Within ML-r²SCAN with HSE06 band edges, V_O in sodium lanthanum oxide (NaLaO2) (P21/c) (defect formation energy minimized over growth conditions) (remark: further charges may be stable) is found to have an E_f(q = +2, EF = E_VBM) of -5.60 eV.
O_i in SnPb3O8 (tin lead oxide) (Immm) (defect formation energy minimized over growth conditions) was studied in ML-r²SCAN with HSE06 band edges (remark: further charges may be stable), where its E_f(q = +2, EF = E_VBM) equals 1.64 eV.